Li2RaBe4O6 (P4/ncc) (for T = 300 K) was studied in ML-DFT (r2SCAN), where its phonon frequency below which 90% of the heat is carried equals 383 cm⁻¹.

Ba2CdSe3 (Pnma) (for T = 300 K) was studied in ML-r2SCAN+rVV10, where its phonon frequency below which 90% of the heat is carried equals 87 cm⁻¹.

Within ML-DFT (r2SCAN), AcSiF7 (P2_1/c) (for T = 300 K) is found to have a phonon frequency below which 90% of the heat is carried of 218 cm⁻¹.

Na2Ni3O4 (Immm) (for T = 300 K) was studied in ML-DFT (r2SCAN), where its phonon frequency below which 90% of the heat is carried equals 249 cm⁻¹.